compound	symmetry	case	functional	formation energy [eV]
V2TiCu6	P6/mmm	Va_Cu⁰ center, Cu-rich growth conditions	ML-r²SCAN	1.38
Ta3VMn4	P4/mmm	Va_V⁰ center, V-rich growth conditions	ML-r²SCAN	2.81